Every entry in this file is a machine-learned estimate of what the listed functional would return, not a calculated or measured result. Some random noise has been added.

The ML-estimated r2SCAN prediction for the energy of segregation (dopant at the optimal interface site minus dopant in the semiconductor) of one Au atom in an interstitial position at the PdGe (MnP type)/Si(111) interface (remark: an idealized interface) is -2.3 eV.
In the ML-estimated HSE06 description of diamond-cubic Ge (Fd-3m) containing the Ti interstitial attached to the Bi3V cluster (remark: all defects neutral), the incremental interstitial binding energy is about 1.4 eV.
With exchange and correlation described by ML-estimated r2SCAN+rVV10, the relaxed work of separation (impurity left on the energetically preferred surface) for the Sc(0001)/MgAl2O4(001) boundary decorated with B at 1.70 monolayer coverage (remark: this method failed a lab check: a work of adhesion's change between two substrates) is 0.9 J/m2.
The ML-estimated r2SCAN number for the impurity-modified work of separation of the Ag(111)/Mo-terminated Mo3Si(001) stack with 4.2e14 atoms/cm² of N between the layers (remark: not checked against measurements) is about 1.26 J/m2.
The value we adopt for the ML-estimated HSE06 full dissociation energy (cost of separating the cluster into a vacancy and individual dopants, all neutral) of the Ga2BiV cluster in diamond-cubic Ge (Fd-3m) is about 2.9 eV.
Property: relaxed work of separation (impurity left on the energetically preferred surface); system: Ag(111) bonded to Zr-terminated CaZrO3(010) with 12.5 atoms of F per square nanometre in between (remark: not checked against measurements); ML-estimated r2SCAN value: about 1.01 J/m2.
In this work, the relaxed separation work for the Cu(111)/YTaO4(010) interface with B at an areal density of 11.2 nm^-2 (remark: not checked against measurements) at the ML-estimated r2SCAN level is 0.54 J/m2.
The ML-estimated HSE06 data give the E_bind (positive means attraction) for neutral pair from neutral constituents for C replacing N next to a Cu interstitial defect in wurtzite GaN as 3.33 eV.
Our ML-estimated r2SCAN estimate of the dopant segregation energy (best interface site relative to the semiconductor interior, negative if the interface is preferred) for one Hf atom in an interstitial position at the interface between V3Sn and Si(110) (remark: an idealized interface) is -3.1 eV.
The predicted association energy (neutral pair from neutral constituents, positive = bound) for the complex formed by interstitial F and substitutional Mg on the Si site in quartz (SiO2) (No. 154), using ML-estimated HSE06, is 1.9 eV.
For an interstitial Nb atom at the Nb3Ge (A15)/Ge(110) interface (remark: an idealized interface), we find the ML-estimated r2SCAN bulk-to-interface segregation energy to be -3.6 eV.
Property: work of separation (relaxed separated slabs minus the joined interface, per unit area, with the impurity on its preferred side); system: the Rh(111)/CoSi(001) boundary decorated with a sheet density of 6.3e14 S atoms per cm² (remark: this method has passed no lab check, and failed one on pairs that react); ML-estimated r2SCAN+rVV10 value: about 1.31 J/m2.
Q: What is the ML-estimated HSE06 association energy for neutral defects (positive = bound) for Co on Si's site next to S on Ge's site in zinc-blende SiGe (F-43m, an ordered alloy)? A: 2.17 eV.
